Surrogate-model predictions for known or invented materials

Crystal & Space group & System & Theory & Remark & Result \\
\hline
GaAs1−xSbx (x = 0.0625)/AlAs1−xSbx (x = 0.1875) heterostructure (substrate: AlAs0.5P0.5(001)) & - & - & ML-HSE06 + spin-orbit coupling & this method failed a lab check & conduction band offset ΔEc (positive if lower in GaAs0.9375Sb0.0625) -0.20 eV \\
Cu2Sb contact to N-terminated diamond(001) & - & - & ML-r2SCAN meta-GGA & - & γ_int 3.72 J/m2 \\
BiGa4Sb2Te & I-42m, tetragonal & - & ML-r²SCAN+rVV10 & - & K0 46.8 GPa \\
EuVON2 & P1 & - & ML-r2SCAN meta-GGA & - & ΔEf -1.79 eV/atom \\
FeMn35Ni2O40 & P21/m, monoclinic & - & ML-r²SCAN+U & - & estimated energy band gap 1.35 eV \\
BaCuInSe7Sr3 & Pnma, orthorhombic & - & ML-r²SCAN+rVV10 & - & electron effective mass m* 1.78 m_0 \\
amorphous Ge28Te72 & - & - & ML-r²SCAN+rVV10 & a learned potential made the glass & volumetric mass density 5.40 g/cm³ \\
In7SbNbO8 & F-43m & - & ML-HSE06 hybrid DFT & - & estimated energy band gap 0.00 eV \\
Sc solute in Al at 650 K & - & - & ML-r2SCAN meta-GGA & - & GB segregation free energy -0.37 eV \\
RuTcV4 & Cmmm, orthorhombic & - & ML-r2SCAN meta-GGA & - & electron-phonon resistivity at 300 K 7.3 uOhm cm \\
Au3Te4V & P-43m, cubic & - & ML-DFT (PBEsol) & - & shear modulus of elasticity 14.6 GPa \\
GaLaMg2O5 & C2/m, monoclinic & substitutional lithium impurity at the magnesium site & ML-DD-RSH-CAM & further charges may be stable & trap level Et − Ev (+1/0) 1.24 eV \\
barium orthostannate (Ba2SnO4) & P4122, tetragonal & tin-on-barium antisite defect & ML-DD-RSH-CAM & further charges may be stable & trap level Et − Ev (+1/0) 3.22 eV \\
TiN(110)–Sn(100) interface & - & - & ML-r²SCAN+rVV10 & this method failed a lab check & reversible work per unit area to separate the interface into two free surfaces 1.90 J/m2 \\
Sr2ScFe2O7 & I4/mmm & - & ML-r²SCAN+U & - & shear modulus of elasticity 84 GPa \\
Zr4Bi2SbP & Cmc21 & - & ML-r2SCAN meta-GGA & - & ΔEf -0.87 eV/atom \\
Bi5Ca2In(105) & I4/mmm, tetragonal & - & ML-r²SCAN+rVV10 & - & surface energy σ 0.53 J/m2 \\
Mg4N4Ti(100) & Cmcm, orthorhombic & - & ML-r²SCAN+D4 & - & surface energy σ 1.57 J/m2 \\
O4ScY & P21/c, monoclinic & - & ML-r2SCAN meta-GGA & - & ΔEf -3.15 eV/atom \\
ZnFe8CoPt & I4/mmm & (213) surface & ML-r²SCAN+rVV10 & - & surface energy σ 2.59 J/m2 \\
PdCu on 4H-SiC(000-1) & - & - & ML-r²SCAN with HSE06 band edges & this method failed a lab check & φBn 1.24 eV \\
AlInN2 & Pmc21, orthorhombic & aluminum-on-nitrogen antisite defect & ML-HSE06 hybrid DFT & further charges may be stable & trap level Et − Ev (0/−1) 2.49 eV \\
Al2As3Ga & Cc, monoclinic & substitutional silicon impurity at the gallium site & ML-HSE06 hybrid DFT & further charges may be stable & trap level Et − Ev (+1/0) 2.02 eV \\
crystalline CdNb on top of a-ZrO2, with 2 O/nm² at the interface & - & - & ML-r2SCAN meta-GGA & a learned potential made the glass & unrelaxed interfacial separation energy per unit area 2.91 J/m2 \\